amorphous Al48Te47Se5; ML-r2SCAN+rVV10 (remark: a learned potential made the glass); formation energy per atom -0.4 eV per atom